A machine-learned model estimated all of the following values to approximate the stated functional; they are not calculations or measurements. Some random noise has been added.

Checked the ML-r2SCAN+rVV10 interfacial work of separation (both surfaces relaxed, impurity retained by the one that binds it more strongly) for Pt (111) in contact with baddeleyite-structured HfO2 (-111) across an interface containing Al at 0.38 monolayer coverage (remark: this method failed a lab check: a work of adhesion's change between two substrates) and got 1.94 J m-2.
The predicted separation energy per unit area (after relaxation, impurity kept on the side that minimizes the energy) for TiAl (101) in contact with baddeleyite-structured HfO2 (-111) across an interface containing 6.9e14 F atoms per square centimetre (remark: not checked against measurements), using ML-DFT (r2SCAN), is about 0.6 J m-2.
For the relaxed adhesion energy (work per area to split the interface, minimized over which surface keeps the impurity) of the Os (0001)/YF3 (001) stack with 1/2 ML of B between the layers (remark: not checked against measurements), ML-DFT (r2SCAN) yields 0.5 J m-2.
The ML-r2SCAN+rVV10 value of the relaxed work of adhesion for a layer of Zr (0001) on a substrate of Hf-terminated HfB2 (0001) with N at a dose of 1.0e15 cm^-2 sandwiched between them (remark: this method has passed no lab check, and failed one on pairs that react) is 4.38 J m-2.
The ML-r2SCAN+rVV10 data give the interfacial work of separation (both surfaces relaxed, impurity retained by the one that binds it more strongly) for IrO2 (110) covered first with Mn at a coverage of 0.88 ML and then with Al3Sc (111) (remark: this method has passed no lab check, and failed one on pairs that react) as 3.8 J m-2.
In this work, the interfacial work of separation for the Ti (0001)/SnO2 (110) stack with a sheet density of 7.0e14 F atoms per cm² between the layers (remark: not checked against measurements) at the ML-DFT (r2SCAN) level is 4.7 J m-2.
Note on Cu (111) on LiNbO3 (11-20) with 3.7e14 atoms/cm² of B trapped beneath the film (remark: this method failed a lab check: a work of adhesion's change between two substrates): relaxed film-substrate work of separation with ML-r2SCAN+rVV10 is 1.4 J m-2.
Density functional theory with ML-r2SCAN+rVV10 puts the interfacial work of separation for the W (110)/Ti5Si3 (10-10) junction incorporating O at 0.68 monolayer coverage (remark: this method has passed no lab check, and failed one on pairs that react) at 1.9 J m-2.
With ML-r2SCAN+rVV10, the relaxed adhesion energy (work per area to split the interface, minimized over which surface keeps the impurity) for Rh (111) in contact with PtSi (011) across an interface containing 3.2 atoms of O per square nanometre (remark: this method has passed no lab check, and failed one on pairs that react) is about 2.48 J m-2.
Result for the interface between K (110) and TiAl-terminated Ti3AlC (001) containing a sheet density of 2.2e14 C atoms per cm² (remark: not checked against measurements), ML-DFT (r2SCAN) level, relaxed separation work: about 0.4 J m-2.
The ML-DFT (r2SCAN) impurity-modified work of separation for the Ta (110)/Ti5Si3 (10-10) junction incorporating C at 0.40 monolayer coverage (remark: not checked against measurements) is about 3.7 J m-2.
